Approximate values: calculated results with some random noise added.

If you need the segregation energy relative to bulk silicon for the F interstitial at the interface between Ge and the Si(110) substrate (impurity sheet density 1.59×10¹⁴ cm⁻²), approximate DFT-HSE06 gives about 0.0 eV.
The approximate r²SCAN+rVV10 with HSE06 band edges prediction for the VBO (film relative to the substrate) of Cmcm Ca3VN3(100) on Ia-3 Ho2O3(100) (remark: 4f levels left out) is about 2.80 eV.
Entry for vacancy-assisted diffusion of substitutional Mo on Ag sites in fcc metallic silver: approximate DFT-r2SCAN diffusional activation energy = 1.83 eV.
Approximate DFT-HSE06 puts the pair binding energy (isolated defects minus complex) for neutral pair from neutral constituents for the complex formed by the F interstitial and a substitutional Ge impurity at the Ga site in wurtzite gallium mononitride (remark: F_i can rearrange into a lower defect) at 2.87 eV.
Approximate DFT-r2SCAN energy of the lowest-lying structure found with net charge -3 and pair distance 4.0 Å, referenced to the closest pair for the complex formed by a substitutional La impurity at the Hf site and a substitutional C impurity at the O site in hafnium(IV) oxide (Pca2_1, #29): about -0.7 eV.
Q: What is the approximate DFT-HSE06 highest solute-jump saddle-point energy E_sp for vacancy-assisted diffusion of substitutional Si on La sites in hexagonal lanthanum sesquioxide (charge state -2) (remark: The lowest form's or the saddle's largest moves, in the smaller cell and then in HSE06, add up to over 0.8 Å, so HSE06's value is less sure)? A: about 2.1 eV.
Entry for gallium replacing silicon at site 2, surrounded by 2 Ti, 3 Ge and 1 Si, in an amorphous Ti0.33(Si,Ge)0.67 film contacting Si0.5Ge0.5 (sample 3): approximate r²SCAN (VASP, relaxed) energy change on segregation from the bulk = -0.44 eV.
For reference, the approximate PBE0 pair binding energy (isolated defects minus complex) for C_{Si} (q = 0) + O_{N} (q = 0) → (C_{Si}-O_{N}) (q = 0) for C on Si's site next to O on N's site in β-Si3N4 (P63/m) (remark: the host may rearrange around O_N(0)) is 2.52 eV.
